| formula | symmetry | method | elastic shear modulus [GPa] |
|---|---|---|---|
| YIn3N4 | P2/m | ML-r2SCAN meta-GGA | 69 |